ML-r2SCAN+rVV10 predicts that Cs2Al2As2O7 (space group Imm2) has a predicted band gap of 4.19 eV. ML-DFT (r2SCAN) gives ZrCoPtPd (space group F-43m) a plasma frequency ωp of 3.21 eV. ML-r2SCAN+rVV10 gives In12Cu2AgRh9 (space group P4/mmm) a formation energy per atom of -0.35 eV atom⁻¹. ML-r2SCAN+rVV10 predicts that Rb2SnCl4 (space group Cc) has a shear modulus of 6.1 GPa. ML-r2SCAN+rVV10 gives a cubic boron nitride (110)/cubic lanthanum hexaboride (111) stack (remark: this method failed a lab check) a work of separation (WoS) of 1.14 J/m². ML-r2SCAN+rVV10 with HSE06 band edges gives ML palladium disulfide in contact with osmium (0001) (remark: this method failed a lab check) a ΦBn of 0.80 eV. ML-DFT (r2SCAN) gives tantalum digermanide on top of indium arsenide (001) an interfacial energy γ of 1.17 J/m². ML-DFT (r2SCAN) predicts that Zn3AlAsS3 (space group Amm2) has a formation energy per atom of -0.87 eV atom⁻¹. ML-DFT (r2SCAN) predicts that Cs4BiAu3 (space group Pmm2) has a predicted band gap of 0.14 eV. ML-r2SCAN with HSE06 band edges predicts that pentavanadium trisilicide on top of cadmium sulfide (0001) (remark: this method failed a lab check) has a ΦBn of -0.20 eV. ML-DFT (r2SCAN) gives a (0001)-oriented W3Fe2Zn3 surface (space group P6_3/mcm) a workfunction of 4.47 eV. ML-r2SCAN with HSE06 band edges gives a sulfur dopant on an oxygen site (S_O) in CaSi(BO3)2 (space group R-3) (remark: further charges may be stable) a (0/-) acceptor level above the valence band of 6.62 eV. ML-r2SCAN+rVV10 predicts that amorphous Ni89Al11 oxynitride with 50% N (remark: a learned potential made the glass) has an E_form of -0.60 eV atom⁻¹. ML-r2SCAN+rVV10 predicts that Nb(110) on Si-ended RuSi(111) (caesium chloride structure) (remark: this method failed a lab check) has an interfacial cleavage energy of 4.18 J/m². ML-r2SCAN+rVV10 predicts that P42/ncm AuI(001) on R-3 CaSnF6(11-20) (remark: this method failed a lab check) has a work of separation (WoS) of 0.14 J/m². ML-hybrid DFT (HSE06) gives Fe6AsP3O16 (space group P21/c) an optical dielectric constant of 3.24. ML-r2SCAN+rVV10 with HSE06 band edges predicts that hexagonal nickel antimonide (10-10)/cubic calcium fluoride (111), coincidence cell 2 (remark: this method failed a lab check) has a ΦBn of 4.51 eV. ML-DFT (r2SCAN) predicts that glassy Al–B–La–O–N (31.9 at.% Al, 5.3 at.% B, 3.7 at.% La, 54.3 at.% O and 4.7 at.% N) (remark: a learned potential made the glass) has an εs of 9.7. ML-DFT (r2SCAN) predicts that Ni and Si on each other's sites in YNi2Si2 (space group I4/mmm) (charge: 0) has an energy required to interchange two atoms on nearby lattice sites of 1.94 eV. ML-DFT (r2SCAN) gives CaScAu2Ga2 (space group P-3m1) a formation energy per atom of -0.80 eV atom⁻¹. ML-r2SCAN+rVV10 predicts that As2Te2O (space group R-3m) has a CBM effective mass of 0.162 m₀. ML-r2SCAN+rVV10 gives BaSrY12Te8Se8 (space group Pmm2) a bulk elastic modulus of 59 GPa. ML-hybrid DFT (HSE06) gives a (100)-oriented Mg2CdO3 surface (space group Immm) (from the bulk band edges) an ionization potential (IP) of 5.59 eV. ML-hybrid DFT (HSE06) predicts that AgCrF6 (space group P-1) has a predicted band gap of 2.22 eV. an ML model of a learned potential predicts that glassy SbTe (atomic ratio Sb:Te = 32:68) has a density of 6.09 g/cc. ML-DFT (r2SCAN) gives a (110)-oriented Cu2PtZn surface (space group F-43m) a workfunction of 4.82 eV. ML-DFT (r2SCAN) predicts that a (100)-oriented Sr2AlN2Br surface (space group Pnma) has an ionization potential (IP) of 3.69 eV. ML-r2SCAN with HSE06 band edges gives iron germanide on top of N-terminated diamond (110) (remark: this method failed a lab check) a ΦBn of 2.42 eV. ML-HSE06+SOC gives the interface of GaAs1−xSbx (x = 0.9375) with AlxGa1−xSb (x = 0.25) on a (001) In0.875Al0.125As substrate (remark: this method failed a lab check) a CBM of the second layer relative to the first layer of 0.27 eV. ML-r2SCAN+rVV10 predicts that glassy Mg–Si–O–N (28.4 at.% Mg, 17.4 at.% Si, 36.3 at.% O and 17.9 at.% N) (remark: a learned potential made the glass) has a density of 2.89 g/cc. ML-DFT (r2SCAN) predicts that the (01-14) surface of Zr4BeCo4O15 (space group P-3m1) has an ionization potential (IP) of 5.65 eV. ML-DFT (r2SCAN) gives a (1-10)-oriented Mn2Ga13 surface (space group P-1) a workfunction of 4.22 eV.